# Output of a DFT surrogate for known or invented materials

crystal, symmetry, theory, result
monoclinic Ti5ZrN6, C2/m, ML-DFT (r2SCAN), density of electronic states at ε_F 0.420 per eV per atom
orthorhombic CuPtGe2, Cmcm, ML-DFT (r2SCAN), unscreened Drude plasma frequency ħω_p 5.06 eV